Learned estimates of DFT results for possibly hypothetical materials (not first-principles results)

cubic SrS(100)/rhombohedral NaInS2(10-14) stack by ML-r2SCAN+rVV10 with HSE06 band edges → VBO (SrS relative to NaInS2) 0.22 eV